Machine-learning estimates, not calculations

Task: estimate the surrogate r²SCAN+rVV10 result for rhombohedral ScAlCO(01-12)/orthorhombic SrCaSn(100).
Answer: ideal work of separation (W<sub>sep</sub>) 0.85 J m⁻²

Task: estimate the surrogate r²SCAN+rVV10 result for tetragonal NbAs(001)/hexagonal Hf<sub>2</sub>S(0001).
Answer: ideal work of separation (W<sub>sep</sub>) 4.39 J m⁻²

Q: What does surrogate r²SCAN+rVV10 give for cubic RuAl(111)/cubic Laves phase YNi<sub>2</sub>(111)?
A: The ideal work of separation (W<sub>sep</sub>) is 3.91 J m⁻².

Task: estimate the surrogate r²SCAN+rVV10 result for R-3m NaInS2(10-14) on Fddd Sc2Se3(001).
Answer: ideal work of separation (W<sub>sep</sub>) 0.55 J m⁻²

Task: estimate the surrogate r²SCAN+rVV10 result for α-GaGeTe(0001)/rhombohedral SrZrN<sub>2</sub>(10-14).
Answer: ideal work of separation (W<sub>sep</sub>) 0.52 J m⁻²

Q: What does surrogate r²SCAN+rVV10 give for bcc Cr(100)/tetragonal SnO<sub>2</sub>(101) (remark: this method failed a lab check: work of separation)?
A: The ideal work of separation (W<sub>sep</sub>) is 4.5 J m⁻².

Task: estimate the surrogate r²SCAN+rVV10 result for the corundum-type Al<sub>2</sub>O<sub>3</sub>(11−20)–Li(110) interface (remark: this method failed a lab check: a work of adhesion's change between two substrates).
Answer: separation work 1.5 J m⁻²

Task: estimate the surrogate r²SCAN+rVV10 result for fluorite-type HgF<sub>2</sub>(100)/sulvanite-type Cu<sub>3</sub>VSe<sub>4</sub>(100).
Answer: ideal work of separation (W<sub>sep</sub>) 0.8 J m⁻²

Task: estimate the surrogate r²SCAN+rVV10 result for tetragonal HfH<sub>2</sub>(101)/face-centered cubic Ni(100).
Answer: ideal work of separation (W<sub>sep</sub>) 3.88 J m⁻²

Task: estimate the surrogate r²SCAN+rVV10 result for Pm-3m TmAu(100) on Pnma SrNbO3(010).
Answer: ideal work of separation (W<sub>sep</sub>) 2.34 J m⁻²

Task: estimate the surrogate r²SCAN+rVV10 result for cubic ZrMo<sub>2</sub>(100)/tetragonal BaSrTi<sub>2</sub>O<sub>6</sub>(110) [perovskite (100)] (remark: this method failed a lab check: work of separation).
Answer: ideal work of separation (W<sub>sep</sub>) 3.16 J m⁻²

Q: What does surrogate r²SCAN+rVV10 give for rhombohedral KPrO<sub>2</sub>(10-14)/rhombohedral MgCN<sub>2</sub>(01-12)?
A: The ideal work of separation (W<sub>sep</sub>) is 0.67 J m⁻².

Q: What does surrogate r²SCAN+rVV10 give for fcc Cu(111)/tetragonal Ti<sub>3</sub>Ge(101)?
A: The ideal work of separation (W<sub>sep</sub>) is 3.17 J m⁻².

Task: estimate the surrogate r²SCAN+rVV10 result for TiSi<sub>2</sub>(001) (Fddd)/orthorhombic PbO(100) (remark: this method failed a lab check: work of separation).
Answer: ideal work of separation (W<sub>sep</sub>) 0.58 J m⁻²

Q: What does surrogate r²SCAN+rVV10 give for hexagonal Tc(0001)/rhombohedral NaInSe<sub>2</sub>(11-20) (remark: this method failed a lab check: work of separation)?
A: The ideal work of separation (W<sub>sep</sub>) is 1.98 J m⁻².

Task: estimate the surrogate r²SCAN+rVV10 result for cubic FeRh(100)/cubic La(100).
Answer: ideal work of separation (W<sub>sep</sub>) 3.17 J m⁻²

Task: estimate the surrogate r²SCAN+rVV10 result for Cmcm YGe3(010) on I-42d CuGaSe2(101) (remark: this method failed a lab check: work of separation).
Answer: ideal work of separation (W<sub>sep</sub>) 1.69 J m⁻²

Q: What does surrogate r²SCAN+rVV10 give for Fm-3m Ac(111) on Pm-3m ScAl3(100)?
A: The ideal work of separation (W<sub>sep</sub>) is 2.13 J m⁻².

Q: What does surrogate r²SCAN+rVV10 give for cubic HfC(100)/tetragonal Ba<sub>2</sub>ZrO<sub>4</sub>(001) (remark: this method failed a lab check: work of separation)?
A: The ideal work of separation (W<sub>sep</sub>) is 0.65 J m⁻².

Task: estimate the surrogate r²SCAN+rVV10 result for Pm-3m LaMg(110) on I-43d Y2C3(110).
Answer: ideal work of separation (W<sub>sep</sub>) 2.05 J m⁻²

Q: What does surrogate r²SCAN+rVV10 give for Pm-3m Ni3Si(111) on R-3m PdCoO2(01-15)?
A: The ideal work of separation (W<sub>sep</sub>) is 2.77 J m⁻².

Task: estimate the surrogate r²SCAN+rVV10 result for Chevrel-phase Mo<sub>3</sub>Te<sub>4</sub>(10-11)/cubic HfO<sub>2</sub>(110) (remark: this method failed a lab check: work of separation).
Answer: ideal work of separation (W<sub>sep</sub>) 0.67 J m⁻²

Task: estimate the surrogate r²SCAN+rVV10 result for cubic PbTiO<sub>3</sub>(100)/PbFCl-type LaSF(001).
Answer: ideal work of separation (W<sub>sep</sub>) 1.15 J m⁻²

Q: What does surrogate r²SCAN+rVV10 give for P-3m1 Ti2O(0001) on P63/mmc Mg(10-10)?
A: The ideal work of separation (W<sub>sep</sub>) is 2.5 J m⁻².